Estimates for ideal, clean interfaces

{"formula": "CaF2 (111) with a K (110) overlayer", "xc": "surrogate r²SCAN+rVV10", "remark": "this method failed a lab check: a work of adhesion's change between two substrates", "ideal work of separation [J m-2]": 0.32}
{"formula": "NbSb2 (20-1) grown on LaMg (100)", "xc": "surrogate r²SCAN+rVV10", "ideal work of separation [J m-2]": 2.21}
{"formula": "Ta2N (10-10) grown on InBO3 (10-11)", "xc": "surrogate r²SCAN+rVV10", "remark": "this method failed a lab check: work of separation", "ideal work of separation [J m-2]": 2.83}
{"formula": "TaC (100) grown on PtSn2 (111)", "xc": "surrogate r²SCAN+rVV10", "ideal work of separation [J m-2]": 1.08}